Estimates, from a fitted model

The room-temperature ML-estimated band gap for La<sub>1.67</sub>Y<sub>0.33</sub>Zr<sub>2</sub>O<sub>7</sub> is approximately 4.92 electron-volts.
The room-temperature ML-estimated band gap for La<sub>0.69</sub>Ti<sub>1.31</sub>N<sub>0.66</sub>O<sub>2.28</sub> is approximately 1.26 electron-volts.
The room-temperature ML-estimated band gap for In<sub>0.3</sub>Ga<sub>0.7</sub>NO<sub>0.052</sub> is approximately 2.08 electron-volts.
The room-temperature ML-estimated band gap for Cs<sub>3</sub>SmCd<sub>6</sub>Sb<sub>6</sub> is approximately 0.26 electron-volts.
The room-temperature ML-estimated band gap for CsK<sub>2</sub>P is approximately 0.69 electron-volts.
The room-temperature ML-estimated band gap for Pb<sub>0.24</sub>Sn<sub>0.76</sub>Te is approximately 0.03 electron-volts.
The room-temperature ML-estimated band gap for Ba2ClAs is approximately 2.77 electron-volts.
The room-temperature ML-estimated band gap for lithium metaarsenite is approximately 4.27 electron-volts.
The room-temperature ML-estimated band gap for In<sub>2</sub>FeS<sub>3.9</sub>Se<sub>0.1</sub> is approximately 1.39 electron-volts.
The room-temperature ML-estimated band gap for Na6NiS3.68W0.32O16 is approximately 3.59 electron-volts.
The room-temperature ML-estimated band gap for Cs2VCuS4 is approximately 1.74 electron-volts.
The room-temperature ML-estimated band gap for Na2CuSnSe4 is approximately 1.63 electron-volts.